Estimated by a model fitted to DFT

At the surrogate HSE06 level, Mn on Hf's site next to interstitial Li in monoclinic HfO2 shows a binding energy of the +2 complex of 0.11 eV.